Calculated results with some random noise added

[approximate HSE06] monoclinic HfO2 (space group P21/c), Ca on Hf's site next to Nb on Hf's site (remark: the host may rearrange around Ca_Hf–Nb_Hf(+1); the host may rearrange around Ca_Hf(0)): binding energy of the complex ((Ca_Hf–Nb_Hf)[+] formed from Ca_Hf[0] + Nb_Hf[+], isolated defects minus complex) = 0.6 eV
[approximate HSE06] rutile germanium(IV) oxide, diffusion of the F_O-V_O complex, triply positive (remark: The guest and the vacancy have formal charges of one sign, so they may repel, and be kept together only by the definition): migration energy along [0 0 1] = 1.89 eV
[approximate HSE06] monoclinic zirconium(IV) oxide (space group P2₁/c, #14), pair made of an O vacancy and an Y atom occupying a Zr lattice site: acceptor level (0/−) below Ec = 0.73 eV
[approximate r2SCAN] 4H-carborundum, diffusion of interstitial Al, singly positive: E_mig within the (0 0 1) plane = 1.04 eV
[approximate HSE06] AlN (aluminium nitride), pair made of a Ga atom occupying an Al lattice site and a C atom occupying a N lattice site: donor level (+/0) above Ev = 0.04 eV
[approximate HSE06] α-quartz silicon(IV) oxide (space group P3₂21, #154), pair made of a Ge atom occupying a Si lattice site and a Ga atom occupying a Si lattice site: acceptor level (0/−) above Ev = 1.29 eV
[approximate HSE06] rutile tin(IV) oxide (space group P4₂/mnm, #136), pair made of a N atom occupying an O lattice site and a Ga atom occupying a Sn lattice site (remark: Ga_Sn–N_O(+4) may not be converged; Ga_Sn–N_O(+3) has rearranged away from the named sites): transition level (4+/3+) above Ev = 1.14 eV
[approximate HSE06] C (space group Fd-3m), Al on C's site next to interstitial C (remark: the host may rearrange around Al_C–C_i(-3)): binding energy of the complex ((Al_C–Cᵢ)[3−] formed from Al_C[−] + Cᵢ[2−], isolated defects minus complex) = 2.46 eV